Estimates, from a fitted model

# ML-estimated indentation hardness [GPa]; ML-estimated polycrystalline bulk modulus [GPa]; ML-estimated Young's modulus [GPa]
Al$_{2.66}$Rh$_{4.8}$Ni$_{0.2}$Si$_{2}$: 9.9 219 250
NdCdAgSSe$_{2}$: 1.66 54 63
Ba5Er8Ni4O21: 7.8 133 177
barium nitride (Ba$_{3}$N$_{2}$): 2.31 36.7 35.7
La$_{2}$P$_{3}$N$_{7}$: 12.3 145 204
AsS$_{0.94}$Se$_{0.06}$: 0.69 12.3 19.7
CaPrAgS3: 2.24 59 78
MgIn$_{3}$Cr$_{9}$Au$_{3}$: 4.77 118 134